Please note that all values here are machine-learned estimates of the indicated method's results, not actual calculations or measurements. Some random noise has been added.

When Mg-terminated KMgF3(001) covered first with 6.4e14 atoms/cm² of manganese and then with Al(001) (remark: not checked against measurements) is treated with ML-r²SCAN, the relaxed work of separation (impurity left on the energetically preferred surface) is 0.4 J/m².
The ML-r2SCAN+rVV10 impurity-modified work of separation for a film of Pt(001) on SrMoO4(112) with aluminum at 0.38 monolayer coverage at the interface (remark: this method failed a lab check: a work of adhesion's change between two substrates) is 1.3 J/m².
When Ca(001) on B-terminated ZrB2(0001) with 7.7 atoms of phosphorus per square nanometre trapped beneath the film (remark: this method has passed no lab check, and failed one on pairs that react) is treated with ML-r2SCAN+rVV10, the relaxed separation work is 1.2 J/m².
Method: ML-r2SCAN+rVV10; property: relaxed work of separation (cost per unit area of detaching the film, with the impurity on the more favourable face); structure: W(110)/N-terminated ε-TaN-structured TaN(11-21) with silicon at an areal density of 5.0 nm^-2 between film and substrate (remark: this method has passed no lab check, and failed one on pairs that react); value: 3.4 J/m².
For the relaxed work of adhesion of Ir(111)/ZnO(10-10) with chlorine at 1/3 monolayer coverage between film and substrate (remark: not checked against measurements), ML-r²SCAN yields 0.3 J/m².
The interfacial work of separation for the Ru(0001)-on-Zr-terminated CaZrO3(010) interface carrying manganese at a dose of 5.2e14 cm^-2 (remark: this method failed a lab check: a work of adhesion's change between two substrates), according to ML-r2SCAN+rVV10, is 2.68 J/m².
Evaluating the work of adhesion (energy per area to part the interface into relaxed surfaces, leaving the impurity where the energy is lower) for Ba(110) in contact with TaN-terminated Ta2N(10-11) across an interface containing boron at an areal density of 4.2 nm^-2 (remark: not checked against measurements) with ML-r²SCAN gives about 1.7 J/m².
